Estimates, from a fitted model

ML-estimated fundamental band gap [electronvolts]:
Te1.96Mo0.04O3, 3.0
BaGeSe4Tl2, 1.7
K2NaGd0.95Al0.05F6 (Fm-3m), 8.5
Li0.05Na0.95SbO3, 3.8
Cd0.9991V0.0009Se, 1.8
Gd3Hf2InCo2O13, 2.8
La3Cd4In9Hg2Te24, 1.0
KNa18AsGe6S23, 3.0
Ag13Te6Os, 0.24
Ba2Y0.8Cr0.2TaO6 (Fm-3m), 3.1
Ni0.75Sr0.25H2O2 (P-3m1), 3.6
Cs1.8Rb0.2TeBr4I2, 1.8
Te4W3Cl6O20, 3.1
TlCuAsSe3, 1.1
YAgSeO, 2.2
Ca2TmGaTe5, 1.1